Neural-network predictions for known or invented materials:

formula	functional	remark	Young's modulus [GPa]
amorphous HfO<sub>2</sub>-Al<sub>2</sub>O<sub>3</sub>-ZnO (molar ratio 58.1:16.3:25.6)	ML-r2SCAN+rVV10	a learned potential made the glass	139
amorphous Ta<sub>2</sub>O<sub>5</sub>-In<sub>2</sub>O<sub>3</sub>-BaO (molar ratio 51.3:25.7:23)	ML-r2SCAN+rVV10	a learned potential made the glass	85
amorphous S<sub>54</sub>As<sub>27</sub>Ge<sub>19</sub>	ML-r2SCAN+rVV10	a learned potential made the glass	18
amorphous Ga36Zr28In19As17 oxide	ML-r2SCAN+rVV10	a learned potential made the glass	107
amorphous Te<sub>85</sub>P<sub>9</sub>Se<sub>6</sub>	ML-r2SCAN+rVV10	a learned potential made the glass	19
amorphous CaO-Na<sub>2</sub>O-B<sub>2</sub>O<sub>3</sub>-ZrO<sub>2</sub> (molar ratio 71.4:11.9:7.1:9.5)	ML-r2SCAN+rVV10	a learned potential made the glass	64
amorphous Si34S66	ML-r2SCAN+rVV10	a learned potential made the glass	13
amorphous In63Hf23Sn14 oxide	ML-r2SCAN+rVV10	a learned potential made the glass	118
amorphous SiO<sub>2</sub>-B<sub>2</sub>O<sub>3</sub>-Na<sub>2</sub>O (molar ratio 54:27:19)	ML-r2SCAN+rVV10	a learned potential made the glass	41
amorphous H51C23Si10O16 at 2.309 g/cm³	ML-r2SCAN+rVV10	a learned potential made the glass	124
amorphous Ga<sub>2</sub>O<sub>3</sub>/Al<sub>2</sub>O<sub>3</sub>-doped In<sub>2</sub>O<sub>3</sub> (9 mol% Ga<sub>2</sub>O<sub>3</sub> and 9 mol% Al<sub>2</sub>O<sub>3</sub>)	ML-r2SCAN+rVV10	a learned potential made the glass	111
amorphous Ti77Zn23 oxide	ML-r2SCAN+rVV10	a learned potential made the glass	118
amorphous Se<sub>63</sub>As<sub>29</sub>In<sub>8</sub>	ML-r2SCAN+rVV10	a learned potential made the glass	18
amorphous Hf48Y45Ti7 oxide	ML-r2SCAN+rVV10	a learned potential made the glass	131
amorphous Ge21Te37Se42	ML-r2SCAN+rVV10	a learned potential made the glass	16
amorphous Al<sub>47</sub>Se<sub>30</sub>Sb<sub>23</sub>	ML-r2SCAN+rVV10	a learned potential made the glass	52
amorphous P<sub>2</sub>O<sub>5</sub>-Ga<sub>2</sub>O<sub>3</sub>-HfO<sub>2</sub> (molar ratio 32:28:40)	ML-r2SCAN+rVV10	a learned potential made the glass	73
amorphous Se<sub>59</sub>Ge<sub>22</sub>Te<sub>19</sub>	ML-r2SCAN+rVV10	a learned potential made the glass	15
amorphous Ta<sub>2</sub>O<sub>5</sub>-TiO<sub>2</sub>-SiO<sub>2</sub> (molar ratio 50.4:37.6:12)	ML-r2SCAN+rVV10	a learned potential made the glass	93
amorphous Te72Zn19Fe9 oxide	ML-r2SCAN+rVV10	a learned potential made the glass	48
amorphous Si<sub>74</sub>Hf<sub>15</sub>O<sub>11</sub> (2.475 g/cc)	ML-r2SCAN+rVV10	a learned potential made the glass	124
amorphous Te<sub>70</sub>As<sub>25</sub>B<sub>5</sub>	ML-r2SCAN+rVV10	a learned potential made the glass	19
amorphous Ta<sub>39</sub>Co<sub>34</sub>W<sub>27</sub>	ML-DFT (r2SCAN)	a learned potential made the glass; the modulus is about 15% above a fully relaxed glass's	176
amorphous Ti55Si45 oxide	ML-r2SCAN+rVV10	a learned potential made the glass	77